Machine-learning estimates, not calculations

compound; space group; case; functional; result
hexagonal La2O3; P-3m1; Al substituting for La and the Ca-on-La substitution on neighbouring sites; estimated HSE06; binding energy with pair and constituents neutral 0.32 eV
rock-salt MgO; -; Cd atom occupying a Mg site paired with Zn in place of one Mg atom; surrogate HSE06; pair binding energy at total charge +2 -0.25 eV